Rough figures, taken from calculations and perturbed at random

compound & space group & system & theory & remark & result \\
\hline
wurtzite gallium nitride & - & carbon–aluminum complex (C_{N}–Al_{Ga}) & approximate DFT-HSE06 & - & transition level above valence band (0/-1) 0.3 eV \\
HfSiO4 & I41/amd & F on O's site next to Ti on Hf's site & approximate DFT-HSE06 & - & transition level above valence band (-1/-3) 6.39 eV \\
aluminum (Al) & Fm-3m & migration of the Au_{Al}–V_{Al} pair, fcc & approximate DFT-r2SCAN & - & migration barrier (in all three dimensions) 0.21 eV \\
scandia (Sc2O3) & Ia-3 & palladium diffusing interstitially, bixbyite, doubly positive, unpaired electrons: 2 & approximate DFT-HSE06 & If the spin changes on the way, to 0 unpaired electrons, the barrier in r2SCAN could be as low as 1.37 eV; If the spin changes on the way, to 0 unpaired electrons, the barrier in HSE06 could be as low as 1.28 eV & migration barrier (in all three dimensions) 2.23 eV \\
rutile tin dioxide & P42/mnm & indium–fluorine complex (In_{Sn}–F_{O}) & approximate DFT-HSE06 & - & binding energy (positive if they attract) (Fermi level at the valence band's top) 0.27 eV \\
silicon carbide (SiC) & P63mc & titanium diffusing interstitially, 4H, doubly positive, unpaired electrons: 2 & approximate DFT-r2SCAN & - & migration barrier (within the (0 0 1) plane) 2.69 eV \\
α-quartz germania & - & vacancy–phosphorus complex (V_{O}–P_{Ge}) & approximate DFT-HSE06 & P_Ge–v_O(0) is lower with its parts further apart & binding energy (positive if they attract) (between neutral defects) 0.06 eV \\
2H-MoS2 & P63/mmc & Ti on Mo's site next to a vacancy of Mo & approximate DFT-HSE06 & - & transition level above valence band (-1/-2) 0.88 eV \\
w-aluminum nitride & - & zinc–zinc complex (Zn_{Al}–Zn_{Al}) & approximate DFT-HSE06 & - & transition level above valence band (+1/0) 0.17 eV \\
diamond cubic silicon & - & zinc–tin complex (Zn_{Si}–Sn_{Si}) & approximate DFT-HSE06 & - & binding energy (positive if they attract) (Sn_Si(0) + Zn_Si(-1) → Sn_Si–Zn_Si(-1)) 0.06 eV \\
CuAu-I ordered GaInAs2 & P-4m2 & silicon–carbon complex (Si_{In}–C_{As}), an ordered alloy & approximate DFT-HSE06 & C_As–Si_In(0) can rearrange into a lower defect & binding energy (positive if they attract) (Fermi level at the valence band's top) 0.3 eV \\
alpha-aluminum oxide & R-3c & hafnium–carbon complex (Hf_{Al}–C_{Al}) & approximate DFT-HSE06 & C_Al–Hf_Al(0) has rearranged away from the named sites & binding energy (positive if they attract) (between neutral defects) 4.4 eV \\